Estimates from a network trained on simulations for real and hypothetical materials (not simulated directly)

(010)-oriented CsAg3Te2 surface [C2/m] / ML-r²SCAN+rVV10 / surface energy per unit area 0.42 J/m²
(31-1)-oriented Cd9Ga4Te11 surface [Pm] / ML-r2SCAN / surface energy per unit area 0.26 J/m²